In place of calculations or measurements, all entries below give a machine-learned model's estimate of what the named method would yield. Some random noise has been added.

The table lists the ML-r²SCAN dopant segregation energy for the In_Si substitutional defect at the interface that Si(001) forms with Ba0.8La0.2O1.1 (remark: an idealized interface; a learned potential made the glass) as -0.67 eV.
Applied to a single Cl interstitial at the interface of Si(111) with an overlayer of WGe2 (remark: an idealized interface), ML-r²SCAN gives the segregation energy as -3.38 eV.
The ML-r²SCAN value of the energy of segregation (dopant at the optimal interface site minus dopant in the semiconductor) for Al at an interstitial site in the interfacial region of V3Ge/Si(110) (remark: an idealized interface) is -2.67 eV.
Evaluating the pairing energy for neutral defects (> 0 is attractive) for Br on As's site next to Fe on Ga's site in CuAu-I ordered InGaAs2 (P-4m2, an ordered alloy) with ML-HSE gives 0.3 eV.
Estimated bulk-to-interface transfer energy (dopant energy at the best interface site minus that in the semiconductor) for the B-on-Si substitution at the Si(110) face beneath a layer of HfZn2 (remark: an idealized interface) (ML-r²SCAN): -0.9 eV.
Evaluating the pairing energy (positive if bound) for neutral pair from neutral constituents for a pair made of cobalt at an interstitial site and scandium at an interstitial site (Co_i–Sc_i) in θ-Al2O3 with ML-HSE gives about 1.0 eV.
Based on ML-HSE, the binding energy E$_b$ (positive = bound) for neutral defects for a complex of an Ag-for-Si substitution and an interstitial Mn atom in zinc-blende Si$_{0.5}$Ge$_{0.5}$ (long-range-ordered alloy) is estimated at 1.73 eV.
ML-HSE puts the binding energy (positive if they attract) (between neutral defects) for a pair made of a vanadium atom occupying a Si lattice site and a P atom occupying a Si lattice site in zinc-blende SiGe (ordered arrangement of the alloy atoms) at 0.7 eV.
